Estimates, from a fitted model

Each compound, then its ML-estimated band gap [eV]
As2O7W (Pa-3) = 3.52
Li5In0.04Al0.96S4 = 4.38
GdHoO3 = 5.76
Sr2ZnSi2S6O = 4.31
SiPd6O8 = 1.12
Nd4Te3N2 (C2/m) = 1.30
VSb2O6 = 2.08
La4NS3Cl3 = 3.50
BaY2NiS5 = 1.33
LiCdS3P = 2.86
Ag3Hg2In3Se8 (P-4) = 0.80
FeZnW3O8 = 1.24
Se0.94S0.06 = 1.91
Bi2S2Se0.97Te0.03 = 0.61
ErSeCl = 3.11
La3Sb5O12 = 3.31
Sb4Pb9S15 = 1.29
GdB(NbO4)2 = 4.47
Cu0.8Ag0.2I = 2.93
LiEu3GdGa4Se11 = 2.05
Rb3P2AsS11 = 2.59
Cu0.9Cl0.1VN2 (R-3m) = 0.92
P9Pb7K20 = 0.63
La5In3Sn2O16 = 3.98